Values estimated by a neural network for real and hypothetical materials (not first-principles results).

According to ML-r²SCAN, Ti3Ni2Ge4Rh6 in I4/mmm (remark: without LO-TO splitting) has a highest-frequency Γ mode without LO–TO splitting of 294 cm^-1.
According to ML-r²SCAN, GdIrTeSe2 in P4/nmm (remark: without LO-TO splitting) has a highest-frequency Γ mode without LO–TO splitting of 220 cm^-1.
At the ML-r²SCAN level, RuGeO3 in R3 (remark: without LO-TO splitting) shows a highest-frequency Γ mode without LO–TO splitting of 697 cm^-1.
According to ML-r2SCAN+rVV10, KCaSbS3 in C2/c (remark: without LO-TO splitting) has a highest-frequency Γ mode without LO–TO splitting of 335 cm^-1.
At the ML-r2SCAN+rVV10 level, AlBiAsPSe8 in P-1 (remark: without LO-TO splitting) shows a highest-frequency Γ mode without LO–TO splitting of 449 cm^-1.
According to ML-r²SCAN, CaMgSi2As4 in I-4 (remark: without LO-TO splitting) has a highest-frequency Γ mode without LO–TO splitting of 401 cm^-1.
According to ML-r2SCANh, Fe2Br3Cl3 in C2 (remark: without LO-TO splitting) has a highest-frequency Γ mode without LO–TO splitting of 326 cm^-1.
At the ML-r²SCAN level, chromium molybdenum platinum oxide (CrMoPtO8) in P21 (remark: without LO-TO splitting) shows a highest-frequency Γ mode without LO–TO splitting of 970 cm^-1.
At the ML-r²SCAN level, IrAsO4 in Pmm2 (remark: without LO-TO splitting) shows a highest-frequency Γ mode without LO–TO splitting of 810 cm^-1.
According to ML-r²SCAN, La3TaAl2O10 in Pc (remark: without LO-TO splitting) has a highest-frequency Γ mode without LO–TO splitting of 836 cm^-1.
At the ML-r²SCAN level, Y7SiMo6N13 in P3 (remark: without LO-TO splitting) shows a highest-frequency Γ mode without LO–TO splitting of 758 cm^-1.
At the ML-r²SCAN level, gallium fluoride (GaF3) in P-3c1 (remark: without LO-TO splitting) shows a highest-frequency Γ mode without LO–TO splitting of 647 cm^-1.